Crystal  Method  Remark  Electron barrier from the first layer into the second [eV]
AlAs1−xSbx (x = 0.3125)/AlAs0.3125P0.625Sb0.0625 heterojunction, strained to GaAs (001)  ML-HSE06+SOC  this method failed a lab check  -0.23
In0.5Al0.5As0.5625P0.4375/InxGa1−xAs (x = 0.375) heterojunction, strained to InP (001)  ML-HSE06+SOC  this method failed a lab check  -0.70
Si0.125Ge0.78125Sn0.09375/GaAs heterojunction, strained to GaAs (001)  ML-HSE06+SOC  this method failed a lab check  0.01
In0.3125Al0.6875As0.3125P0.6875/AlxGa1−xAs (x = 0.25) heterojunction, strained to GaAs (001)  ML-HSE06+SOC  this method failed a lab check  0.10
In0.6875Ga0.3125P/Al0.875Ga0.125As on InP(110)  ML-HSE06+SOC  this method failed a lab check  0.51
AlxGa1−xN (x = 0.5)/InxGa1−xN (x = 0.125) heterojunction, strained to ZnO (0001)  ML-HSE06+SOC  this method failed a lab check  -0.87
Si1−xSnx (x = 0.125)/InxGa1−xAs (x = 0.125) heterojunction, strained to GaAs (110)  ML-HSE06+SOC  this method failed a lab check  0.18
In0.0625Al0.5Ga0.4375As/InxAl1−xP (x = 0.75) heterojunction, strained to AlSb (001)  ML-HSE06+SOC  this method failed a lab check  0.10
In0.25Al0.5625Ga0.1875As/In0.125Al0.625Ga0.25As0.5Sb0.5 heterojunction, strained to InP (001)  ML-HSE06+SOC  this method failed a lab check  0.39
AlxGa1−xAs (x = 0.375)/AlxGa1−xP (x = 0.25) heterojunction, strained to GaAs (001)  ML-HSE06+SOC  this method failed a lab check  -0.33
In0.3125Ga0.6875As0.3125Sb0.6875/In0.125Ga0.875As0.3125Sb0.6875 heterojunction, strained to InP (001)  ML-HSE06+SOC  this method failed a lab check  0.07
InxGa1−xAs (x = 0.625)/AlAs1−xSbx (x = 0.8125) heterojunction, strained to GaSb (001)  ML-HSE06+SOC  this method failed a lab check  1.26